Source of all values: a machine-learned model estimating the named method's output, not calculations or measurements. Some random noise has been added.

Modelling TaN-ended Ta2N(10-11) (ε-Fe2N structure) coated with Au(001), with Mg at 4.9 atoms per nm² at the boundary (remark: this method has passed no lab check, and failed one on pairs that react) with ML-predicted r2SCAN+rVV10, one finds that the work of separation (relaxed, with the impurity staying on whichever surface gives the lower energy) is 2.7 J/m2.
We consider the first-neighbour pair formed by F on the O sublattice and the N_O substitutional defect in SnO (P4/nmm) (remark: all defects neutral), for which the ML-predicted HSE06 binding energy is 1.44 eV.
Checked the ML-predicted HSE06 binding energy (neutral pair relative to its separate neutral parts, positive if bound) for a complex of La substituting for W and substitutional Ta on the W site at nearest-neighbour separation in monolayer WS2 and got about 0.37 eV.
The ML-predicted r2SCAN data give the film-substrate work of separation (including relaxation, with the impurity remaining on the surface where it is more stable) for an interface holding an amount of Ti equivalent to 0.33 ML between Sn(100) and fluorite-type CoSi2(110) (remark: not checked against measurements) as 1.3 J/m2.
ML-predicted HSE06 predicts the defect binding energy (pair and separate parts all uncharged, positive means bound) for Li occupying one Si site directly beside Ag at an interstitial site in SiGe, ordered as zinc blende (the real alloy is random) to be 2.7 eV.
If you need the film-substrate work of separation (including relaxation, with the impurity remaining on the surface where it is more stable) for Pt(111) on AlF3(01-12) (rhombohedral trifluoride structure) with Cr at 0.20 monolayer coverage where the two meet (remark: not checked against measurements), ML-predicted r2SCAN gives about 0.39 J/m2.
The ML-predicted HSE06 data give the binding energy (neutral pair relative to its separate neutral parts, positive if bound) for GaP with a single O atom replacing P sitting right next to In substituting for Ga as about 0.4 eV.
Within ML-predicted r2SCAN, the segregation energy (final minus initial energy as the dopant leaves the semiconductor interior for the best interface site) for one C atom in place of a host Ge atom at the Be/Ge(111) interface (remark: an idealized interface) comes to -0.7 eV.
In this work, the relaxed separation work for Bi(0001) on V-ended aluminium diboride-type VB2(0001) with 13.8 atoms/nm² of B trapped beneath the film (remark: not checked against measurements) at the ML-predicted r2SCAN level is 1.0 J/m2.
ML-predicted r2SCAN segregation energy (final minus initial energy as the dopant leaves the semiconductor interior for the best interface site) for Bi substituting for Si sitting between the SrSi film and the SiGe(110) surface (remark: an idealized interface): about -2.16 eV.
According to ML-predicted r2SCAN, the relaxed work of separation (cost per unit area of detaching the film, with the impurity on the more favourable face) for Sn(100) on Li3PO4(110) (lithiophosphate structure) with 3.5e14 N atoms per square centimetre where the two meet (remark: not checked against measurements) equals 0.15 J/m².
Q: What is the ML-predicted HSE06 defect-defect binding energy for the nearest-neighbour configuration of an interstitial C atom and the O_Ge substitutional defect in SiGe, ordered as zinc blende (the real alloy is random) (remark: all defects neutral)? A: 2.9 eV.
Based on ML-predicted HSE06, the neutral-pair binding energy (positive when the pair is more stable than its separate neutral parts) for interstitial Fe next to one Mg atom in place of a host In atom in InP is estimated at 1.6 eV.
The short answer is that the ML-predicted r2SCAN segregation energy (best interface site versus semiconductor bulk, negative values favour pile-up) for an interface between amorphous Nb2O5 and Si(001) containing a single Pt interstitial (remark: an idealized interface; a learned potential made the glass) is -1.7 eV.
Density functional theory with ML-predicted r2SCAN puts the interface segregation energy for the Sc interstitial at the interface of SiGe(001) with an overlayer of Yb (remark: an idealized interface) at about -1.4 eV.
The ML-predicted HSE06 data give the defect-pair binding energy (all species neutral, positive for attraction) for an extra Ru atom between lattice sites in the first coordination shell of the Na interstitial in wurtzite ZnO as 0.80 eV.
